Estimates, from a fitted model

For each compound: ML-estimated work function Φ [electronvolts]; ML-estimated formation enthalpy [eV/atom]
Al0.25Te2.59Bi1.75Se0.41 = 5.14, -0.26
P0.98Te0.02 = 4.64, -0.02
PdMnO2 = 4.82, -1.43
Mn0.15Fe2.85Ge = 4.47, -0.11
HoW4 = 3.17, 0.05
Tl2PtI6 = 5.23, -0.42
AlGe2 = 4.57, -0.05
PdPb = 4.23, -0.36
Gd3C = 2.90, -0.32
LiB66 = 4.46, -0.12
La0.819Sr0.091Fe4Sb11.97 = 4.54, -0.22
Ca3WH = 2.67, -0.07
Cd0.2Ga0.8Sb0.91Te0.09 = 4.57, -0.21
CoGe2 = 4.76, -0.14
Ag3BiTe3 = 4.86, -0.14
La0.11Sr0.89B6 = 2.93, -0.46
Si6Br4O2 = 4.55, -0.89